Estimates, from a fitted model

Columns: ML-estimated elastic constant C12 [GPa]; ML-estimated melting point [K]; ML-estimated thermal conductivity [W/(m K)]; ML-estimated shear modulus [GPa]; ML-estimated Debye temperature Θ_D [kelvin]
Ni₂Ti₂LuC (space group I4/mmm, No. 139): 103 1700 12 68 330
V3Sb7: 27.9 1200 3.2 37 240
AgLiBrCl: 28.4 660 0.53 9 170
PHg₂Cl: 28.9 620 1.0 12 140
Ni₁₆Co₂Zn: 140 1600 100 80 450
P2N: 18.4 1000 33 41 430
TlSc₆AsSe₁₁: 32.6 1400 1.0 27 250
Al₂Zn₃SiSn₃O₁₄: 108 1700 2.8 63 490